In the case of Sr3Ca0.06Mg0.94Nb2O9, the room-temperature ML-estimated longitudinal acoustic velocity is 6.8 km/s. In the case of Zr1.12Co0.784Ir0.196Sb0.9, the room-temperature ML-estimated longitudinal acoustic velocity is 5.1 km/s.